Machine-learning estimates, not calculations

ML-predicted r2SCAN+rVV10 predicts that a tetragonal InBi(001)/cubic FeNi$_3$(110) junction has a work of separation per unit area of 1.91 J/m².